{"formula": "Ag2SiP2", "sg": "I-42d", "case": "(102) surface", "xc": "ML-r²SCAN", "ionization potential [eV]": 5.27}
{"formula": "Cu₃La", "sg": "P6₃/mmc", "case": "(10-10) slab", "xc": "ML-r²SCAN", "work function [eV]": 2.90}